Learned estimates of DFT results (not first-principles results):

We ran ML-HSE06 + spin-orbit coupling on a Sn0.125Ge0.875/Ge0.125Si0.875 heterostructure, (110) orientation, at the in-plane lattice constant of Si0.75Ge0.25 (remark: this method failed a lab check) and found that its valence band offset ΔEv (positive if lower in the second layer) is 1.15 eV.
We ran ML-r2SCAN+rVV10 on the (101) facet of tetragonal Al2GeSe [I-42d] (from the bulk band edges) and found that its ionization energy is 5.12 eV.
We ran ML-r2SCAN meta-GGA on the (001) surface of Pt2CuIn [P4/mmm] and found that its work function Φ is 4.21 eV.
We ran ML-r2SCAN+rVV10 on Al3Sc (111) on N-terminated Ti3AlN (111) (antiperovskite type) (remark: this method failed a lab check) and found that its ideal work of separation is 2.85 J/m².
When orthorhombic CaIn2O4 [Imma] is calculated with ML-r2SCAN+U (remark: without LO-TO splitting), the highest phonon wavenumber at q = 0 (without LO–TO splitting) is 624 1/cm.
When rhombohedral Zr4RhCu3 [R-3] is calculated with ML-r2SCAN meta-GGA, the G-modulus is 29.5 GPa.
We ran ML-r2SCAN meta-GGA on the (001) facet of monoclinic NaMg2Al2PTe4 [P21] and found that its ionization energy is 4.76 eV.
We ran ML-r2SCAN+U on monoclinic Ac2ZnMoO6 [C2/m] and found that its effective mass of a hole (m*h) is 6.8 m₀.